# Values estimated by a neural network for real and hypothetical materials

AlSb/In₀.₆₈₇₅Al₀.₃₁₂₅As₀.₈₁₂₅Sb₀.₁₈₇₅ interface on a (001) InAs substrate by ML-HSE06 + SOC (remark: this method failed a lab check) → conduction band offset Ec(In₀.₆₈₇₅Al₀.₃₁₂₅As₀.₈₁₂₅Sb₀.₁₈₇₅) − Ec(AlSb) -1.0 eV
AlP/InAlAs (In content 37.5%) interface on a (110) InP substrate by ML-HSE06 + SOC (remark: this method failed a lab check) → conduction band offset Ec(In₀.₃₇₅Al₀.₆₂₅As) − Ec(AlP) 0.4 eV
In₀.₆₂₅Al₀.₀₆₂₅Ga₀.₃₁₂₅P/In₀.₉₃₇₅Ga₀.₀₆₂₅As₀.₅P₀.₅ interface on a (001) GaAs substrate by ML-HSE06 + SOC (remark: this method failed a lab check) → conduction band offset Ec(In₀.₉₃₇₅Ga₀.₀₆₂₅As₀.₅P₀.₅) − Ec(In₀.₆₂₅Al₀.₀₆₂₅Ga₀.₃₁₂₅P) -0.5 eV
Al₀.₇₅Ga₀.₂₅As₀.₉₃₇₅P₀.₀₆₂₅/Si interface on a (110) GaAs substrate by ML-HSE06 + SOC (remark: this method failed a lab check) → conduction band offset Ec(Si) − Ec(Al₀.₇₅Ga₀.₂₅As₀.₉₃₇₅P₀.₀₆₂₅) -0.5 eV
InGaAs (In content 12.5%)/In₀.₈₇₅Al₀.₁₂₅As₀.₃₁₂₅P₀.₆₈₇₅ interface on a (110) InP substrate by ML-HSE06 + SOC (remark: this method failed a lab check) → conduction band offset Ec(In₀.₈₇₅Al₀.₁₂₅As₀.₃₁₂₅P₀.₆₈₇₅) − Ec(In₀.₁₂₅Ga₀.₈₇₅As) 0.4 eV
GaSb/AlAsP (P content 6.25%) interface on a (001) InP₀.₇₅Sb₀.₂₅ substrate by ML-HSE06 + SOC (remark: this method failed a lab check) → conduction band offset Ec(AlAs₀.₉₃₇₅P₀.₀₆₂₅) − Ec(GaSb) -0.3 eV
GaAsSb (Sb content 43.75%)/GaAs interface on a (001) InP substrate by ML-HSE06 + SOC (remark: this method failed a lab check) → conduction band offset Ec(GaAs) − Ec(GaAs₀.₅₆₂₅Sb₀.₄₃₇₅) -0.2 eV
Al₀.₄₃₇₅Ga₀.₅₆₂₅P₀.₆₈₇₅Sb₀.₃₁₂₅/In₀.₃₇₅Al₀.₁₈₇₅Ga₀.₄₃₇₅As interface on a (110) GaAs substrate by ML-HSE06 + SOC (remark: this method failed a lab check) → conduction band offset Ec(In₀.₃₇₅Al₀.₁₈₇₅Ga₀.₄₃₇₅As) − Ec(Al₀.₄₃₇₅Ga₀.₅₆₂₅P₀.₆₈₇₅Sb₀.₃₁₂₅) -0.2 eV
GaP/AlGaP (Al content 12.5%) interface on a (001) GaAs substrate by ML-HSE06 + SOC (remark: this method failed a lab check) → conduction band offset Ec(Al₀.₁₂₅Ga₀.₈₇₅P) − Ec(GaP) 0.0 eV
In₀.₁₂₅Al₀.₈₇₅As₀.₆₂₅Sb₀.₃₇₅/Al₀.₆₈₇₅Ga₀.₃₁₂₅As₀.₈₁₂₅Sb₀.₁₈₇₅ interface on a (001) GaAs substrate by ML-HSE06 + SOC (remark: this method failed a lab check) → conduction band offset Ec(Al₀.₆₈₇₅Ga₀.₃₁₂₅As₀.₈₁₂₅Sb₀.₁₈₇₅) − Ec(In₀.₁₂₅Al₀.₈₇₅As₀.₆₂₅Sb₀.₃₇₅) 0.1 eV
MgSTe (Te content 18.75%)/AlSb interface on a (001) InP substrate by ML-HSE06 + SOC (remark: this method failed a lab check) → conduction band offset Ec(AlSb) − Ec(MgS₀.₈₁₂₅Te₀.₁₈₇₅) 0.0 eV
GaAsSb (Sb content 75%)/Zn₀.₇₅Cd₀.₂₅S₀.₃₇₅Se₀.₆₂₅ interface on a (001) GaAs substrate by ML-HSE06 + SOC (remark: this method failed a lab check) → conduction band offset Ec(Zn₀.₇₅Cd₀.₂₅S₀.₃₇₅Se₀.₆₂₅) − Ec(GaAs₀.₂₅Sb₀.₇₅) -0.3 eV
GaAsSb (Sb content 62.5%)/Al₀.₇₅Ga₀.₂₅As₀.₅₆₂₅Sb₀.₄₃₇₅ interface on a (001) InP substrate by ML-HSE06 + SOC (remark: this method failed a lab check) → conduction band offset Ec(Al₀.₇₅Ga₀.₂₅As₀.₅₆₂₅Sb₀.₄₃₇₅) − Ec(GaAs₀.₃₇₅Sb₀.₆₂₅) 0.4 eV
ZnCdSe (Zn content 37.5%)/Zn₀.₄₃₇₅Cd₀.₄₃₇₅Mg₀.₁₂₅Se interface on a (001) CdS substrate by ML-HSE06 + SOC (remark: this method failed a lab check) → conduction band offset Ec(Zn₀.₄₃₇₅Cd₀.₄₃₇₅Mg₀.₁₂₅Se) − Ec(Zn₀.₃₇₅Cd₀.₆₂₅Se) 0.2 eV
In0.9375Ga0.0625P/In0.6875Ga0.3125P on InP(001) by ML-HSE06 + SOC (remark: this method failed a lab check) → conduction band offset Ec(In₀.₆₈₇₅Ga₀.₃₁₂₅P) − Ec(In₀.₉₃₇₅Ga₀.₀₆₂₅P) 0.1 eV
Ge/In₀.₂₅Al₀.₁₈₇₅Ga₀.₅₆₂₅As₀.₈₇₅Sb₀.₁₂₅ interface on a (110) Ge substrate by ML-HSE06 + SOC (remark: this method failed a lab check) → conduction band offset Ec(In₀.₂₅Al₀.₁₈₇₅Ga₀.₅₆₂₅As₀.₈₇₅Sb₀.₁₂₅) − Ec(Ge) 0.0 eV